Surrogate-model predictions

According to ML-predicted r2SCAN+rVV10, Pnma PdGe(101) on Cmcm YSi(111) has an interfacial work of separation of 2.23 J m-2. According to ML-predicted r2SCAN+rVV10, a film of hexagonal Cr₂AlC(10-10) on orthorhombic MgB₄(001) (remark: this method failed a lab check: work of separation) has an interfacial work of separation of 2.05 J m-2. At the ML-predicted r2SCAN+rVV10 level, Hf(0001) on scheelite-type BaWO₄(001) (remark: this method failed a lab check: a work of adhesion's change between two substrates) shows an interfacial work of separation of 2.01 J m-2. At the ML-predicted r2SCAN+rVV10 level, a film of L12 PaIr₃(100) on NaCl-type GdSb(100) shows an interfacial work of separation of 3.47 J m-2.